Learned estimates of DFT results for real and hypothetical materials (not calculations):

PuRb2I2Cl2 (P4/mmm) was studied in ML-hybrid DFT (HSE06), where its estimated band gap equals 0.39 eV.
Within ML-r2SCAN+rVV10, the Zr3AlN4(111) surface (Pm-3m) is found to have a surface energy of 1.52 J/m2.
Sr5O13P3 (P6_3/m) was studied in ML-r2SCAN+U, where its bulk modulus equals 81 GPa.
Within ML-r2SCAN+rVV10 with HSE06 band edges, P-3m1 SrMg2As2(10-11) on P42/mnm GeO2(110) is found to have a valence offset (film less substrate) of 3.52 eV.